Q: What does ML-r2SCAN+rVV10 give for Sn(100)/ZrO2-ended BaZrO$_3$(001) (remark: this method failed a lab check)?
A: The work of separation is 0.7 J/m².

Task: estimate the ML model of a dielectric-dependent hybrid + SOC result for the β-(In$_x$Ga$_{1-x}$)$_2$O$_3$ (x = 0.25)–β-Ga$_2$O$_3$ heterointerface, coherently strained to (010)-oriented β-Al$_{0.75}$Ga$_{1.25}$O$_3$ (remark: this method failed a lab check).
Answer: hole barrier from the first layer into the second 0.1 eV

Task: estimate the ML-r2SCAN+U on a learned potential's paths result for Ga migration by the vacancy mechanism in BaGa2O4 [P21/m] (charge: 3, path: the easiest).
Answer: migration barrier 1.5 eV

Q: What does ML-DFT (r2SCAN) give for Zn$_7$Fe$_2$Au$_2$ [Imm2]?
A: The plasma frequency is 4.3 eV.

Q: What does ML-r2SCAN+rVV10 with HSE06 band edges give for Fe(110)/PbO(001)?
A: The electron barrier is 0.6 eV.

Q: What does ML-r2SCAN+rVV10 give for amorphous Si29As18S53 (remark: a learned potential made the glass)?
A: The formation energy is -0.4 eV/atom.

Q: What does ML-DFT (r2SCAN) give for amorphous Te38Mg16Se46 (remark: a learned potential made the glass)?
A: The static dielectric constant is 22.

Q: What does ML-r2SCAN with HSE06 band edges give for interstitial F in InCr2F6 [C2] (in the growth that favours it most) (remark: further charges may be stable)?
A: The formation energy with Fermi level in mid gap is 0.0 eV.

Task: estimate the ML-r2SCAN+rVV10 result for a film of Pr(0001) on WSe$_2$(0001), lattice match 2 (remark: this method failed a lab check).
Answer: work of separation 1.1 J/m²

Task: estimate the ML-RPBE result for the (114) surface of RbIn8As7Te2 [P-4m2].
Answer: adsorption energy of N by RPBE 1.6 eV

Task: estimate the ML model of a dielectric-dependent hybrid + SOC result for the Ca$_x$Pb$_{1-x}$SnO$_3$ (x = 0.5)–LaAlO$_3$ heterointerface, coherently strained to (001)-oriented AgNbO$_3$ (remark: this method failed a lab check).
Answer: hole barrier from the first layer into the second 0.7 eV

Q: What does ML-r2SCAN+rVV10 give for RuAl(110) on MoSi2(101) (molybdenum disilicide structure) (remark: this method failed a lab check)?
A: The work of separation is 4.1 J/m².